Rough figures, taken from calculations and perturbed at random.

In the case of P replacing Ge or Si at the interface between Si0.5Ge0.5 and the Si(111) substrate (1.95×10¹⁴ per cm²) (remark: the alloy is an ordered stand-in), the energy difference ΔE (substitutional site in the 3rd Si atomic plane minus main interfacial site) from approximate HSE06 is about 0.06 eV.
The entry for a W0.75Mo0.25Se2/HfNCl van der Waals heterostructure (remark: this method failed a lab check: barrier for holes) records the approximate r2SCAN+rVV10 with HSE06 band edges valence band offset ΔEv (positive if lower in Mo0.25W0.75Se2) as about -2.17 eV.
Modelling Zn replacing Ge or Si at the interface between Si0.5Ge0.5 and the Si(110) substrate (1.19×10¹⁴ per cm²) (remark: the alloy is an ordered stand-in) with approximate r²SCAN, one finds that the energy of segregation to the interface from within Si0.5Ge0.5 is about -0.04 eV.
The predicted conduction band offset ΔEc (positive if lower in GaAs) for GaAs/In0.0625Al0.9375As0.625P0.375 on GaAs(001), using approximate HSE06 + SOC, is about -0.1 eV.
The approximate HSE06 prediction for the binding energy (neutral pair from neutral constituents, energy released on pairing) of a pair made of Sr-site Na and Sr-site Na in tetragonal strontium titanium trioxide (I4/mcm) (remark: sensitive to the host's soft mode; the perfect host can distort, which the reference lacks; the host may rearrange around Na_Sr–Na_Sr(0)) is 0.65 eV.
Evaluating the valence band offset ΔEv (positive if lower in PbO) for a PbO/LaOBr van der Waals heterostructure (remark: this method failed a lab check: barrier for holes) with approximate r2SCAN+rVV10 with HSE06 band edges gives -2.86 eV.
With exchange and correlation described by approximate HSE06 (Ansatz, on a learned potential's structure, coarse mesh), the average segregation energy per defect for a Σ3(112) grain boundary in W with H in hole 1 and Si for its roomy atom is -0.3 eV.
With approximate r²SCAN, the upper-bound estimate of the three-dimensional migration energy barrier for Ga_i migration in wurtzite aluminium nitride (q=+3) is 2.16 eV.
Estimated lowest energy found at a separation of 4.07 Å relative to the nearest-neighbor pair (charge state -1) for a pair made of Hf-site Si and O-site N in ferroelectric orthorhombic hafnium(IV) oxide (approximate r²SCAN): 0.39 eV.
Density functional theory with approximate HSE06 puts the binding energy (neutral pair from neutral constituents, energy released on pairing) for a pair made of H in an interstitial position and Ca-site Na in CaF2 (calcium difluoride) (Fm-3m) at about 5.75 eV.
The approximate r²SCAN number for the energy of segregation to the interface from within GaN of C in place of N at the interface of In0.25Ga0.75N on GaN(0001) (2.85×10¹⁴ per cm²) is about -0.2 eV.
Within approximate r2SCAN with hybrid band edges, the electron tunneling barrier for the amorphous Hf0.8Ta0.2O1.28N0.55/4H-SiC insulator-semiconductor interface (remark: a learned potential made the glass; this method failed a lab check: barrier for electrons) comes to about -0.6 eV.
